compound; space group; system; functional; remark; result
Ag₂TeSe₂O; #9; -; ML-r²SCAN+rVV10 shifted to the HSE06 gap; -; double refraction for 589 nm light 0.7
Fe2PdO5; C2/c; at 300 K; ML-r²SCAN+U; -; wave-like tunneling share of κ_L in percent 4
VNi9SnRh; I-4; -; ML-DFT-r2SCAN; -; bulk-to-shear modulus ratio 2.4
O₇H₆N₄NiS₂; #14; -; ML-r²SCAN+rVV10; -; average speed of sound 3.3 km/s
PdMo₅Se₈; #12; -; ML-DFT-r2SCAN; -; ρλ product along the least favorable axis 71 ×10⁻¹⁶ Ω m²
RuVO5; P-1; -; ML-r²SCAN+rVV10; -; largest atomic magnetic moment 1.1 μ_B
Hg₂ZnTe₃; #9; Te_Zn defect, growth conditions most conducive to defect formation; ML-r²SCAN+rVV10 with HSE06 band edges; further charges may be stable; E_f(q = +2, E_F = E_VBM) 1.0 eV
Hf2TaMn3; P-3m1; -; ML-DFT-r2SCAN; -; interband ε_2 at 1.5 eV 18